According to ML-HSE06 hybrid DFT, amorphous Al–Sc–Si–O (24.5 at.% Al, 12.6 at.% Sc, 2.4 at.% Si and 60.5 at.% O) (remark: a learned potential made the glass) has an estimated energy gap including band tails of 5.4 eV.
At the ML-r2SCAN meta-GGA level, amorphous Si–Y–Ta–O (16.8 at.% Si, 14 at.% Y, 4.2 at.% Ta and 65 at.% O) (remark: a learned potential made the glass) shows an estimated energy gap including band tails of 4.2 eV.
According to ML-HSE06 hybrid DFT, amorphous Si51Y26Al23 oxide (remark: a learned potential made the glass) has an estimated energy gap including band tails of 5.8 eV.
At the ML-r2SCAN+D3 level, amorphous Ge25Si3Te72 (remark: a learned potential made the glass) shows an estimated E_gap (excl. tail states) of 0.9 eV.
According to ML-HSE06 hybrid DFT, amorphous Al–Sr–Si–O (19 at.% Al, 11.7 at.% Sr, 9.7 at.% Si and 59.6 at.% O) (remark: a learned potential made the glass) has an estimated energy gap including band tails of 5.2 eV.
At the ML-HSE06 hybrid DFT level, amorphous Si49La33Mg18 oxynitride with 14% N (remark: a learned potential made the glass) shows an estimated energy gap including band tails of 4.7 eV.
At the ML-r2SCAN+D3 level, amorphous As34Si12In18Te26Se10 (remark: a learned potential made the glass) shows an estimated E_gap (excl. tail states) of 1.3 eV.
At the ML-r2SCAN meta-GGA level, amorphous Al46La44Si10 oxide (remark: a learned potential made the glass) shows an estimated energy gap including band tails of 4.2 eV.